Neither calculated nor measured, every value below is a machine-learned model's estimate of what the named method would find. Some random noise has been added.

Estimated relaxed adhesion energy (work per area to split the interface, minimized over which surface keeps the impurity) for the interface between Al$_{3}$Sc (111) and TiSi$_{2}$ (111) (C54 type) containing a sheet density of 3.7e14 Cl atoms per cm² (remark: this method has passed no lab check, and failed one on pairs that react) (ML-r2SCAN+rVV10): 0.7 J m-2.
ML-r2SCAN film-substrate work of separation (including relaxation, with the impurity remaining on the surface where it is more stable) for a layer of Sn (100) on a substrate of TaN (110) (rock salt type) with N at a coverage of 1/2 ML sandwiched between them (remark: not checked against measurements): 0.1 J m-2.
Applied to CuAl2-type Ta$_{2}$Si (112) coated with Ba (110), with 1.81 ML of Ti at the boundary (remark: this method has passed no lab check, and failed one on pairs that react), ML-r2SCAN+rVV10 gives the relaxed separation work as 1.6 J m-2.
Q: What is the ML-r2SCAN work of separation (relaxed, with the impurity staying on whichever surface gives the lower energy) for rhombohedral MoB2-type MoB$_{2}$ (10$\bar{1}$4) coated with Ag (001), with F at 0.67 monolayer coverage at the boundary (remark: not checked against measurements)? A: 0.5 J m-2.
ML-r2SCAN+rVV10 predicts the impurity-modified work of separation for Ni (111)/wurtzite-type AlN (10$\bar{1}$0) with 9.7 atoms of F per square nanometre between film and substrate (remark: this method failed its lab check) to be about 1.8 J m-2.
The ML-r2SCAN+rVV10 result for the relaxed film-substrate work of separation of the Au (001)/SiO$_{2}$ (110) (rutile type) junction incorporating 5.3e14 atoms/cm² of S (remark: this method failed a lab check: a work of adhesion's change between two substrates) is 0.5 J m-2.
Turning to a film of Ir (111) on Al-terminated 312 MAX-type Ti$_{3}$AlC$_{2}$ (0001) with 7.0e14 atoms/cm² of H at the interface (remark: not checked against measurements), the ML-r2SCAN relaxed work of adhesion amounts to about 3.3 J m-2.
The entry for the W (110)/Mn5Si3-type Ti$_{5}$Si$_{3}$ (10$\bar{1}$0) interface after the addition of 8.6 atoms/nm² of Cl (remark: not checked against measurements) records the ML-r2SCAN relaxed separation work (lower of the values for leaving the impurity on the film or on the substrate) as 0.75 J m-2.
Evaluating the work of separation (relaxed, with the impurity staying on whichever surface gives the lower energy) for an interface holding H at an areal density of 4.6 nm^-2 between Ni (001) and HfO$_{2}$ ($\bar{1}$11) (baddeleyite type) (remark: not checked against measurements) with ML-r2SCAN gives about 0.92 J m-2.
With the ML-r2SCAN functional, the relaxed separation energy per unit area for the interface between Ta (110) and TiSi$_{2}$ (010) (C54 type) containing B at a dose of 2.5e14 cm^-2 (remark: not checked against measurements) works out to 4.2 J m-2.
